{"compound": "AlGaAs2 with a Sc0.9Si0.1O1.55 overlayer", "method": "ML-r2SCAN with hybrid band edges", "remark": "a learned potential made the glass; this method failed a lab check", "conduction band offset (Sc0.9Si0.1O1.55 relative to AlGaAs2) [eV]": 1.44}
{"compound": "GaN with a Ga0.7Si0.3O1.65 overlayer", "method": "ML-r2SCAN with hybrid band edges", "remark": "a learned potential made the glass; this method failed a lab check", "conduction band offset (Ga0.7Si0.3O1.65 relative to GaN) [eV]": 1.34}
{"compound": "1L-MoS2 with a B0.6Y0.4O1.29N0.14 overlayer", "method": "ML-r2SCAN with hybrid band edges", "remark": "a learned potential made the glass; this method failed a lab check", "conduction band offset (B0.6Y0.4O1.29N0.14 relative to MoS2) [eV]": 3.15}
{"compound": "GaSb with an In0.8Ti0.2O1.6 overlayer", "method": "ML-r2SCAN with hybrid band edges", "remark": "a learned potential made the glass; this method failed a lab check", "conduction band offset (In0.8Ti0.2O1.6 relative to GaSb) [eV]": -0.40}
{"compound": "1L-MoS2 with a GaLuO3 overlayer", "method": "ML-r2SCAN with hybrid band edges", "remark": "a learned potential made the glass; this method failed a lab check", "conduction band offset (GaLuO3 relative to MoS2) [eV]": 1.88}
{"compound": "4H-SiC with a Si0.8Nb0.2O2.1 overlayer", "method": "ML-r2SCAN with hybrid band edges", "remark": "a learned potential made the glass; this method failed a lab check", "conduction band offset (Si0.8Nb0.2O2.1 relative to 4H-SiC) [eV]": 1.39}
{"compound": "Si with a Si0.6Ba0.4O1.6 overlayer", "method": "ML-r2SCAN with hybrid band edges", "remark": "a learned potential made the glass; this method failed a lab check", "conduction band offset (Si0.6Ba0.4O1.6 relative to Si) [eV]": 2.07}
{"compound": "4H-SiC with an Al0.6Si0.4O0.38N0.88 overlayer", "method": "ML-r2SCAN with hybrid band edges", "remark": "a learned potential made the glass; this method failed a lab check", "conduction band offset (Al0.6Si0.4O0.38N0.88 relative to 4H-SiC) [eV]": 0.99}
{"compound": "3C-SiC with a CaO overlayer", "method": "ML-r2SCAN with hybrid band edges", "remark": "a learned potential made the glass; this method failed a lab check", "conduction band offset (CaO relative to 3C-SiC) [eV]": 2.07}
{"compound": "4H-SiC with a Nb0.7Si0.3O1.71N0.43 overlayer", "method": "ML-r2SCAN with hybrid band edges", "remark": "a learned potential made the glass; this method failed a lab check", "conduction band offset (Nb0.7Si0.3O1.71N0.43 relative to 4H-SiC) [eV]": -0.20}
{"compound": "amorphous GaTaO4 on InAs", "method": "ML-r2SCAN with hybrid band edges", "remark": "a learned potential made the glass; this method failed a lab check", "conduction band offset (GaTaO4 relative to InAs) [eV]": 2.79}
{"compound": "amorphous Al0.5B0.5O1.09N0.27 on 4H-SiC", "method": "ML-r2SCAN with hybrid band edges", "remark": "a learned potential made the glass; this method failed a lab check", "conduction band offset (Al0.5B0.5O1.09N0.27 relative to 4H-SiC) [eV]": 1.83}
{"compound": "GaN with a Dy0.6Y0.4O1.29N0.14 overlayer", "method": "ML-r2SCAN with hybrid band edges", "remark": "a learned potential made the glass; this method failed a lab check; 4f levels left out", "conduction band offset (Dy0.6Y0.4O1.29N0.14 relative to GaN) [eV]": 1.24}
{"compound": "amorphous Ti0.9Ca0.1O1.9 on InAlAs2", "method": "ML-r2SCAN with hybrid band edges", "remark": "a learned potential made the glass; this method failed a lab check", "conduction band offset (Ti0.9Ca0.1O1.9 relative to InAlAs2) [eV]": 0.50}
{"compound": "InP with a LaYO3 overlayer", "method": "ML-r2SCAN with hybrid band edges", "remark": "a learned potential made the glass; this method failed a lab check", "conduction band offset (LaYO3 relative to InP) [eV]": 2.46}
{"compound": "GaN with a Pt0.6P0.4O2.2 overlayer", "method": "ML-r2SCAN with hybrid band edges", "remark": "a learned potential made the glass; this method failed a lab check", "conduction band offset (Pt0.6P0.4O2.2 relative to GaN) [eV]": 1.55}